Estimated by a model fitted to DFT

ML-HSE06 hybrid DFT predicts that Ga(i)–V(N) in wurtzite gallium nitride (P6_3mc, #186) (remark: shallow levels aren't counted) has a donor level (0/+1) above Ev of 2.59 eV.
ML-predicted HSE06 hybrid DFT predicts that O(i)–Sn(Si) in 4H-silicon carbide (P6_3mc, #186) (remark: shallow levels aren't counted) has a donor level (0/+1) above Ev of 0.39 eV.
surrogate HSE06 hybrid DFT gives Y on Hf's site next to interstitial O in monoclinic HfO2 (P21/c) (remark: shallow levels aren't counted) a transition level (−3/−1) above Ev of 2.69 eV.
surrogate HSE06 hybrid DFT predicts that V(N)–Ta(Si) in β-silicon nitride (P6_3/m, #176) (remark: shallow levels aren't counted) has an acceptor ionization energy (−1/0) of 3.67 eV.
ML-HSE06 hybrid DFT predicts that N(i)–Li(Ga) in β-gallium(III) oxide (remark: shallow levels aren't counted) has an acceptor ionization energy (−1/0) of 2.33 eV.
surrogate HSE06 hybrid DFT predicts that Co(i)–Be(Al) in wurtzite aluminum nitride (remark: shallow levels aren't counted) has an acceptor ionization energy (−1/0) of 5.28 eV.
estimated HSE06 hybrid DFT gives V(Si)–Sc(Si) in α-quartz silica (P3_221, #154) (remark: shallow levels aren't counted) a donor level (0/+1) above Ev of 1.05 eV.
ML-predicted HSE06 hybrid DFT gives a vacancy of Zr next to a vacancy of Zr in HfZrO4 (Pc) (an ordered alloy) (remark: shallow levels aren't counted) a triple acceptor level (−3/−2) above Ev of 2.01 eV.